Formula	Space group	Theory	Predicted band gap [eV]
ZrScLa<sub>2</sub>As<sub>4</sub>	P2/m	ML-r2SCAN	0.00
ScIn<sub>2</sub>AgTe<sub>2</sub>Pt<sub>4</sub>	P-3m1	ML-r2SCAN	0.00